TaO (space group P4/nmm) was studied in ML-DFT (r2SCAN), where its rms Fermi velocity equals 6.52 ×10⁵ m/s.

Within ML-DFT (r2SCAN), Ga3Ag7Mg2 (space group P-3m1) is found to have a rms Fermi velocity of 10.9 ×10⁵ m/s.